Compound & Functional & Remark & Barrier height for holes going from the first layer to the second layer [eV] \\
\hline
Zn0.3125Cd0.6875Se/Hg0.4375Zn0.5625S0.4375Se0.5625 on GaAs0.6875Sb0.3125(110) & ML-HSE06+SOC & this method failed a lab check & 0.08 \\